tetragonal FLaMgS2 (space group P4/nmm) by ML-r2SCAN+rVV10 → mh* (DOS) 3.6 m_0
HfCaFeRu (space group F-43m) by ML-r2SCAN → imaginary part of the dielectric constant due to interband transitions at 2 eV 16
monoclinic Al3Pd (space group P2_1/m) by ML-r2SCAN → L* (CIELAB colour) 85
orthorhombic Cs3O5Tc (space group Cmcm) by ML-HSE06 → predicted lowest direct energy gap with spin–orbit effects 3.3 eV
orthorhombic In3Pt2Sc (space group Pmc2_1) by ML-r2SCAN → 550 nm reflectance 59 %
monoclinic AlSb3SnZn (space group Cc) by ML-r2SCAN+rVV10 → net spin moment 0.00 μB/atom
Ba3CaMg4F16 (space group Cm), at 300 K by ML-r2SCAN → wavenumber below which vibrational modes carry 50% of the heat current 50 cm⁻¹
cubic IrPtScSn (space group F-43m) by ML-r2SCAN → absorption cross section per particle volume (C_abs/V) for a small sphere immersed in water, 400 to 700 nm 16 μm²/μm³
orthorhombic Nd2Pt8Si (space group Amm2) by ML-r2SCAN → 650 nm reflectance 62 %
orthorhombic strontium iodate (space group Pbcn) by ML-r2SCAN+rVV10 → net spin moment 0.00 μB/atom
Ca2TeAs4WO16 (space group P-1) by ML-r2SCAN+U → elastic constant C33 110 GPa
triclinic As2BiSi3 (space group P1) by ML-r2SCAN shifted to the HSE06 gap → predicted offset of the absorption onset above the band gap 0.53 eV